Approximate values: calculated results with some random noise added.

Using approximate HSE, we find that the impurity energy at the interface relative to the Ge interior for the GaAs/Ge(001) heterojunction with Se replacing an interfacial Ge atom (1.55·10¹⁴ at./cm²) is -0.49 eV.
Note that the approximate r²SCAN activation energy for diffusion for vacancy-mediated Re diffusion on the Ru sublattice in elemental ruthenium is 5.3 eV.
The approximate r2SCAN+rVV10 with HSE06 band edges data give the band offset CBM(film) − CBM(substrate) for rhombohedral GeTe(11-20) grown on orthorhombic SrHfO$_3$(010) as about -1.8 eV.
This section concerns Sr$_3$Be in contact with a-SiO$_2$ (remark: a learned potential made the glass), whose unrelaxed W$_{ad}$ in approximate r²SCAN is about 3.10 J m-2.
Property: minimum segregation energy; system: Be-doped W at 800 K; approximate r²SCAN value: -2.69 eV.
For vacancy-mediated Co diffusion on the Pt sublattice in platinum (remark: In r2SCAN the guest polarises the host, so that the supercell has 24 Bohr magnetons at the lowest form, and 20 at the saddle; The program warned of saddle_point at the lowest form or on the highest hop, so an electronic state may not be the lowest), approximate r²SCAN gives the vacancy–solute binding energy (positive values indicate attraction) as about -0.10 eV.
The approximate r²SCAN data give the activation energy for diffusion for vacancy-mediated Ag diffusion on the Ir sublattice in iridium as 3.68 eV.
[approximate r2SCAN+rVV10 with HSE06 band edges] The hole Schottky barrier for a H-phase Ti$_2$AlN(0001) contact to rhombohedral InSe(0001) (remark: this method failed a lab check: a barrier's change between two metals on one substrate) is about 0.62 eV.
The approximate r²SCAN result for the energy at the top of the highest solute-atom jump of vacancy-mediated Si diffusion on the Ti sublattice in rutile titanium(IV) oxide (charge state -4) is about 1.30 eV.
Here the E$_{mig}$ along [0 1 0] for Ge migration by the interstitial mechanism in Al2O3 (C2/m, θ-phase, charge 0) is given by approximate r²SCAN as about 0.3 eV.
